Surrogate-model predictions

film of BiScO₃ (010) on Ca₃WO₆ (101̄)
functional: surrogate r2SCAN+rVV10
W_sep: 1.97 J m⁻²

film of Fe (110) on Al (100)
functional: surrogate r2SCAN+rVV10
W_sep: 3.91 J m⁻²

film of Ba₂PdF₆ (100) on Ba₃TiS₅ (001)
functional: surrogate r2SCAN+rVV10
W_sep: 1.16 J m⁻²

film of cubic C (110) on K₂HgO₂ (110)
functional: surrogate r2SCAN+rVV10
W_sep: 0.44 J m⁻²

film of KDyS₂ (101̄4) on Sr₂Nb₂O₇ (010)
functional: surrogate r2SCAN+rVV10
W_sep: 0.82 J m⁻²

film of MgAl₂Se₄ (0001) on SrTiO₃ (100)
functional: surrogate r2SCAN+rVV10
W_sep: 0.33 J m⁻²

P63/mmc PtSb(10-10) on Pnma LaScO3(100)
functional: surrogate r2SCAN+rVV10
remark: this method failed a lab check: work of separation
W_sep: 0.73 J m⁻²

film of ScPt₃ (100) on Ni₃P (110)
functional: surrogate r2SCAN+rVV10
W_sep: 3.18 J m⁻²

film of ScPt₃ (111) on RuB₂ (001)
functional: surrogate r2SCAN+rVV10
W_sep: 3.69 J m⁻²

Cmcm YGe3(010) on P4/mmm NbIr(101)
functional: surrogate r2SCAN+rVV10
W_sep: 3.76 J m⁻²

film of MgGeN₂ (100) on triclinic HfZrO₄ (101) [baddeleyite (-101)]
functional: surrogate r2SCAN+rVV10
W_sep: 2.24 J m⁻²

film of Ag (111) on CuCl (111)A
functional: surrogate r2SCAN+rVV10
remark: this method failed a lab check: work of separation
W_sep: 0.51 J m⁻²

film of CsAgO (110) on HfS₂ (0001)
functional: surrogate r2SCAN+rVV10
W_sep: 0.37 J m⁻²

P63/mmc NiAs(10-10) on Pnma SrCaSn(100)
functional: surrogate r2SCAN+rVV10
remark: this method failed a lab check: work of separation
W_sep: 1.61 J m⁻²

film of Cs₂P₃ (100) on ferroelectric orthorhombic HfO₂ (110)
functional: surrogate r2SCAN+rVV10
W_sep: 0.74 J m⁻²

film of RbSmSe₂ (101̄4) on TiPtGe (110)
functional: surrogate r2SCAN+rVV10
W_sep: 1.22 J m⁻²